# A fitted model's guesses

ML-r2SCAN with HSE06 band edges gives V2C on F-terminated diamond(110) (remark: this method failed a lab check) an electron barrier of 1.58 eV.
ML-r2SCAN with HSE06 band edges predicts that the Co<sub>3</sub>B–Si (110) interface (remark: this method failed a lab check) has an electron barrier of 0.53 eV.